ML-r²SCAN gives cubic Ca3 Ga4 Ir4 (space group I-43m) a permittivity at 633 nm (ε2) of 11. ML-r²SCAN predicts that LaTe3Al4 (space group Pn-3m) has a permittivity at 633 nm (ε2) of 9.